Surrogate-model predictions

o-HfO2 (Pca21), Mg on the Hf sublattice as a nearest neighbour of one Ni atom in an interstitial position
functional: surrogate HSE06
binding energy (positive if they attract) (Mg_Hf(0) + Ni_i(+3) → Mg_Hf–Ni_i(+3)): 1.78 eV

4H-SiC, nearest-neighbor pair of Se in place of one Si atom and B replacing a Si atom
functional: estimated HSE06
stabilization energy of the pair in B_Si(-1) + Se_Si(+2) → B_Si–Se_Si(+1): 1.07 eV

zinc-blende InP, 1NN complex of the P monovacancy with Na at an interstitial site
functional: estimated HSE06
binding energy for v_P(+1) + Na_i(+1) → v_P–Na_i(+2): 0.09 eV

tetragonal GeO2, complex of the Si_Ge substitutional defect and interstitial Mn at nearest-neighbour separation
functional: surrogate HSE06
charge-conserving binding energy for Si_Ge(0) + Mn_i(+2) → Si_Ge–Mn_i(+2): 0.24 eV

diamond cubic Si (Fd-3m), Ag on Si's site next to interstitial vanadium (V, which isn't a vacancy)
functional: surrogate HSE06 hybrid DFT
binding energy (positive if they attract) (Ag_Si(0) + vanadium_i(+1) → Ag_Si–vanadium_i(+1)): 1.37 eV

hafnon, HfSiO4, nearest-neighbor pair of tungsten at a hafnium site and a germanium atom occupying a hafnium site
functional: surrogate HSE06
complex binding energy for total charge -5: -1.31 eV

germanium, single Bi atom replacing Ge with Hf on the Ge sublattice as its nearest neighbour
functional: ML-predicted HSE06
binding energy (positive if they attract) (Bi_Ge(+1) + Hf_Ge(0) → Bi_Ge–Hf_Ge(+1)): 0.11 eV

zinc-blende GaAs, nearest-neighbor pair of a vacant As site and Se in place of one As atom
functional: ML-HSE06
charge-neutral pair binding energy: 1.3 eV

zinc-blende CdTe, complex of a C_Te substitution and In in place of one Cd atom
functional: ML-HSE06
pair binding energy at total charge -1: 0.86 eV

In0.5Ga0.5As, with In and Ga in alternate (001) planes (the real alloy is mostly random), nearest-neighbour pair of Te occupying one As site and substitutional Cl on the As site
functional: ML-predicted HSE06
binding energy (positive if they attract) (Cl_As(0) + Te_As(+1) → Cl_As–Te_As(+1)): 0.2 eV

theta-Al2O3, As on Al's site next to interstitial Co
functional: estimated HSE06
binding energy with pair and constituents neutral: 1.17 eV

A-La2O3, missing O atom beside a C atom occupying an O site
functional: ML-predicted HSE06
stabilization energy of the pair in C_O(+6) + v_O(+2) → C_O–v_O(+8): -1.51 eV

SiGe, ordered as zinc blende (the real alloy is random), Al atom occupying a Si site paired with a vacancy on the Ge site
functional: ML-estimated HSE06
binding energy (positive if they attract) (Fermi level at the valence band's top): 0.97 eV

monoclinic ZrO2, Sc on the Zr site next to a V_Zr vacancy
functional: surrogate HSE06
association energy for Sc_Zr(-1) + v_Zr(0) → Sc_Zr–v_Zr(-1): 0.22 eV

quartz (SiO2) (P3221, #154), O-site C paired with an interstitial vanadium atom
functional: ML-predicted HSE
binding energy (positive if they attract) (C_O(0) + vanadium_i(+2) → C_O–vanadium_i(+2)): 1.6 eV

HfZrO4 (Pc), F-on-O substitution adjacent to B substituting for Hf, an ordered alloy
functional: ML-predicted HSE06
binding energy, neutral complex from neutral partners: 4.95 eV